* rhombohedral BiO₃Y (R3): ML-r²SCAN direction-averaged coefficient of linear thermal expansion (CLTE) at 300 K 5.6 10⁻⁶/K
* HfNCl bilayer: ML-r²SCAN+rVV10 (remark: this method failed a lab check) separation work 0.251 J m-2
* amorphous HfO₂/Sb₃Pd interface, with 7 O/nm² at the interface: ML-r²SCAN (remark: a learned potential made the glass; this method failed a lab check) effective metal work function 5.32 eV
* Al₀.₂₅Ga₀.₇₅As₀.₅P₀.₅/In₀.₁₂₅Al₀.₃₁₂₅Ga₀.₅₆₂₅As₀.₅₆₂₅P₀.₄₃₇₅ heterojunction, pseudomorphic on InP(001): ML-HSE06 + spin-orbit coupling (remark: this method failed a lab check) valence band discontinuity ΔEv (positive if higher in the first layer) 0.07 eV
* Au(111)/SnSb₂Te₄(0001): ML-r²SCAN+rVV10 with HSE06 band edges (remark: this method failed a lab check) n-type SBH -0.10 eV
* Sc₃RuC₄/N-terminated diamond(100) Schottky junction: ML-r²SCAN with HSE06 band edges (remark: this method failed a lab check) n-type SBH 3.43 eV
* CrNb5Se8 (Pm): ML-r²SCAN (remark: without LO-TO splitting) ω_max(Γ) 306 cm-1
* tetragonal KLaNaO₅Ta (P4/nmm), potassium vacancy defect (Vac_K): ML-HSE (remark: further charges may be stable) ε(1-/0) − Ev 0.74 eV